# Surrogate-model predictions for possibly hypothetical materials

Within ML-DFT-HSE06, Ba3CdNb2O9 in P-3c1 is found to have a predicted band gap of 4.72 eV.

Within ML-DFT-HSE06, WRu3 in P63/mmc is found to have a predicted band gap of 0.00 eV.

Within an ML model of an optimally tuned hybrid with spin-orbit coupling, Si4ON5H in Cm is found to have a predicted band gap of 7.56 eV.

Within ML-DFT-HSE06, La6Ge3SeS2 in C2/m is found to have a predicted band gap of 0.00 eV.

Within ML-DFT-HSE06, ScBa2HO3 in Pna2_1 is found to have a predicted band gap of 5.08 eV.

Within ML-DFT-HSE06, CeAuZn2S4 in Cm is found to have a predicted band gap of 2.25 eV.

Within ML-DFT-HSE06, Sr2Sb2TeSe2O2 in C2/m is found to have a predicted band gap of 0.88 eV.

Within ML-DFT-HSE06, MoAlLaO6 in I222 is found to have a predicted band gap of 4.21 eV.